Surrogate-model predictions

body-centered cubic Mo(111)/hexagonal Ti₂AlC(0001) interface
functional: surrogate r²SCAN+rVV10
work per unit area to separate the interface into two free surfaces: 4.1 J m⁻²

TiSi₂(010) (C54 structure)/Zr(0001) interface
functional: surrogate r²SCAN+rVV10
remark: this method has passed no lab check, and failed one on pairs that react
reversible work per unit area to separate the interface into two free surfaces: 3.7 J m⁻²

Mg(0001) on ZrO2(100) (polar orthorhombic hafnia structure)
functional: surrogate r²SCAN+rVV10
remark: this method failed a lab check: a work of adhesion's change between two substrates
reversible work per unit area to separate the interface into two free surfaces: 1 J m⁻²

trigonal Sb₂Te(0001)/trigonal TiSe₂(0001) interface
functional: surrogate r²SCAN+rVV10
work per unit area to separate the interface into two free surfaces: 0.3 J m⁻²

face-centered cubic Al(110)/orthorhombic Nb₂C(100) interface
functional: surrogate r²SCAN+rVV10
work per unit area to separate the interface into two free surfaces: 3.8 J m⁻²

monoclinic ZrTe₃(001)/hexagonal Re(0001) interface
functional: surrogate r²SCAN+rVV10
work per unit area to separate the interface into two free surfaces: 1.7 J m⁻²

R-3m As(0001) on Fm-3m ScAs(100)
functional: surrogate r²SCAN+rVV10
work per unit area to separate the interface into two free surfaces: 0.6 J m⁻²

tetragonal CoSn₂(101)/monoclinic As₂Se₃(010) interface
functional: surrogate r²SCAN+rVV10
remark: this method failed a lab check: work of separation
work per unit area to separate the interface into two free surfaces: 0.4 J m⁻²

Ia-3 Tm2O3(110) on Fd-3m ZnCr2O4(110)
functional: surrogate r²SCAN+rVV10
work per unit area to separate the interface into two free surfaces: 1.8 J m⁻²

ZnTiO₃(0001) (ilmenite structure)/K(110) interface
functional: surrogate r²SCAN+rVV10
remark: this method failed a lab check: a work of adhesion's change between two substrates
reversible work per unit area to separate the interface into two free surfaces: 1 J m⁻²

cubic CoGa(110)/hexagonal Cr₂AlC(0001) interface
functional: surrogate r²SCAN+rVV10
work per unit area to separate the interface into two free surfaces: 4.6 J m⁻²

MgO(110) (rock salt structure)/Sc(0001) interface
functional: surrogate r²SCAN+rVV10
remark: this method failed a lab check: a work of adhesion's change between two substrates
reversible work per unit area to separate the interface into two free surfaces: 2.4 J m⁻²